# A fitted model's guesses for real and hypothetical materials (not first-principles results)

Hf2TaIn in P4/mmm, (111) surface by ML-r²SCAN → work function Φ 4.3 eV